BeSi₃/a-HfSiO₄ interface by ML-DFT-r2SCAN (remark: a learned potential made the glass) -> work per unit area to separate the interface without relaxation 1.68 J/m²
Pb(111) on PdCoO2(01−11) (delafossite structure) by ML-r2SCAN+rVV10 (remark: this method failed a lab check) -> interface separation energy 1.54 J/m²
Mn₂Pt₅Au [Pbam], (041) surface by ML-DFT-r2SCAN -> workfunction 5.14 eV
C₂N₂Te [I4/mmm] by ML-DFT-r2SCAN -> κ_L (avg., isotopically pure, 300 K, r2SCAN-BTE) 4.9 W/mK
RhPSe₄ [P-1] by ML-r2SCAN+rVV10 -> effective mass (holes) 1.73 m_0
Na₅Bi(P₂O₇)₂ [Cmcm] by ML-DFT-r2SCAN -> formation energy per atom -2.37 eV/atom
MgFe₄Mn₂O₁₀ [P3₂21] by ML-r2SCAN+U -> effective mass of electrons 4.2 m_0
N4RuCu3 [P4/mmm] by ML-DFT-r2SCAN -> bare plasma frequency ω_pl 3.59 eV
Ru alloyed with Br (T = 800 K) by ML-DFT-r2SCAN -> grain boundary segregation free energy -1.54 eV
Al16GeSb15 [I-43m] by ML-r2SCAN, quasi-harmonic to first order -> mean linear thermal expansion coefficient at room temperature from r2SCAN 4.8 ppm/K
La₂AgGa₇ [P-4m2] by ML-DFT-r2SCAN -> bulk modulus K 76 GPa
monoclinic ZrO₂(11-1)/rhombohedral AlF₃(01-12) heterostructure by ML-r2SCAN+rVV10 with HSE06 band edges -> E_v(ZrO₂) - E_v(AlF₃) 3.73 eV